Estimated by a model fitted to DFT

According to ML-HSE06, C(i) [0] in hexagonal La2O3 has a migration energy of 1.78 eV.
According to surrogate r2SCAN, Ni interstitial carrying total charge +1 in SiGe, ordered as zinc blende (the real alloy is random) has a kinetic barrier to long-range diffusion of 0.28 eV.
At the ML-r2SCAN level, Ni_i(+3) in rutile TiO2 shows a migration barrier of 0.96 eV.
At the ML-predicted HSE06 level, a chromium interstitial next to a copper atom at an interstitial site in diamond cubic Si (remark: shallow levels aren't counted) shows a charge transition level (+1/0) below the conduction band minimum of 0.07 eV.
At the estimated r2SCAN level, Ag(i) with charge +2 in SnO (tetragonal) shows a kinetic barrier to long-range diffusion of 0.55 eV.
At the ML-predicted HSE06 level, Al at a site normally held by Zn immediately neighbouring a single Y atom replacing Zn in sphalerite (ZnS) shows an energy released by the reaction Al_Zn(+1) + Y_Zn(+1) → Al_Zn–Y_Zn(+2) of -0.29 eV.
At the surrogate HSE06 level, a complex of chlorine on the oxygen site and the yttrium vacancy in bixbyite Y2O3 shows a charge-conserving binding energy for Cl_O(+1) + v_Y(+1) → Cl_O–v_Y(+2) of 2.28 eV.
At the ML-estimated r2SCAN level, Ta on interstitial sites in charge state +2 in ZnTe (F-43m) (zinc-blende) shows an energy barrier for diffusion (excluding formation) of 1.57 eV.
According to ML-HSE06, Y on Sn's site next to interstitial Cl in rutile SnO2 (remark: shallow levels aren't counted) has a charge transition level (+1/0) below the conduction band minimum of 2.04 eV.
At the ML-HSE06 level, one In atom in place of a host Sr atom as a nearest neighbour of Y substituting for Sr in tetragonal SrTiO3 shows a binding energy for all-neutral constituents of -0.15 eV.
At the ML-estimated HSE06 level, a complex of the Ni_i defect and As occupying one O site at nearest-neighbour separation in θ-Al2O3 (remark: shallow levels aren't counted) shows a transition level for +1/0 relative to the VBM of 3.2 eV.
According to surrogate r2SCAN, Hf_Al–V_Al pair in the -2 charge state in wurtzite AlN has a migration energy of 2.74 eV.
According to ML-predicted r2SCAN, the interstitial Ta atom in the 0 charge state in β-Si3N4 has a migration enthalpy of 1.05 eV.
According to ML-HSE06, W on the Ga sublattice with one Be atom in place of a host In atom as its nearest neighbour in crystalline InGaZnO4, with Ga and Zn ordered in rows has a defect-pair binding energy for Be_In(-1) + W_Ga(+1) → Be_In–W_Ga(0) of 0.48 eV.
At the ML-HSE06 level, a V_F vacancy next to an extra, interstitial N atom in α-CaF2 (remark: shallow levels aren't counted) shows a transition level above valence band (+4/+3) of 0.57 eV.
At the ML-predicted HSE06 level, Ge atom at an interstitial site, q = +2 in AlAs (F-43m) (zinc-blende) shows a migration barrier of 1.39 eV.
According to ML-estimated HSE06, Mn on Mg's site next to Sc on Mg's site in rock-salt MgO (remark: shallow levels aren't counted) has a ε(+2/+1) referenced to the valence band edge of 1.93 eV.
According to estimated HSE06, S on C's site next to Sr on C's site in diamond (remark: shallow levels aren't counted) has a -1/-2 level relative to the VBM of 5.15 eV.
At the ML-predicted HSE06 level, substitutional P on the O site immediately neighbouring an extra Cu atom between lattice sites in α-quartz SiO2 shows a complex binding energy, P_O(0) + Cu_i(+1) → P_O–Cu_i(+1) of 1.23 eV.
At the estimated HSE06 level, Ca on Ga's site next to Mg on Ga's site in monoclinic Ga2O3 shows a binding energy (positive if they attract) (Ca_Ga(-1) + Mg_Ga(0) → Ca_Ga–Mg_Ga(-1)) of 0.22 eV.
At the ML-predicted HSE06 level, Mg on W's site next to Zn on W's site in 2H-WSe2 shows a binding energy for Mg_W(-1) + Zn_W(-1) → Mg_W–Zn_W(-2) of 0.66 eV.
According to surrogate HSE06, the +4 state of interstitial Ru atoms in SiC (4H) has a long-range migration barrier of 3.19 eV.
According to surrogate HSE06, F in place of one O atom next to a Co atom at an interstitial site in bixbyite In2O3 has a binding energy (positive if they attract) (F_O(+1) + Co_i(+2) → F_O–Co_i(+3)) of -0.76 eV.
According to ML-predicted HSE06, the C_i-F_i pair in monoclinic HfO2 has a neutral binding energy of 2.82 eV.
At the surrogate HSE06 level, the Cu_Hf-Ge_Zr complex in HfZrO4 (Pc) (an ordered alloy) (remark: shallow levels aren't counted) shows a -1/-2 ionization level above the VBM of 1.81 eV.
At the ML-estimated HSE06 level, a nearest-neighbor pair of a nickel interstitial and aluminum at a zinc site in wurtzite ZnO shows a binding energy (positive if they attract) (between neutral defects) of -0.07 eV.
According to estimated HSE06, a single Zn atom replacing Sc immediately neighbouring an empty O lattice site in bixbyite Sc2O3 has a binding energy (positive if they attract) (Zn_Sc(-1) + v_O(0) → Zn_Sc–v_O(-1)) of 0.94 eV.
According to ML-predicted HSE06, Cl at an interstitial site and substitutional Li on the Ga site on neighbouring sites in wurtzite GaN (remark: shallow levels aren't counted) has a transition level above valence band (0/-1) of 0.92 eV.
According to estimated HSE06, a Cu_i interstitial paired with an extra, interstitial Fe atom in diamond-cubic Ge (remark: shallow levels aren't counted) has a ε(+2/+1) above the valence band maximum of 0.19 eV.
At the estimated HSE06 level, Li on Zr's site next to interstitial K in monoclinic ZrO2 (remark: shallow levels aren't counted) shows a 0/-2 level below the conduction band minimum of 3.69 eV.
According to ML-HSE06, a nearest-neighbor pair of a Fe atom occupying a Zn site and an As atom occupying a Zn site in zinc-blende ZnSe has a binding energy (Fermi level at the valence band's top) of -0.11 eV.
According to surrogate HSE06, nitrogen at an arsenic site paired with a Zr_Ga substitution in In0.5Ga0.5As, with In and Ga in alternate (001) planes (the real alloy is mostly random) has a charge-neutral pair binding energy of 0.31 eV.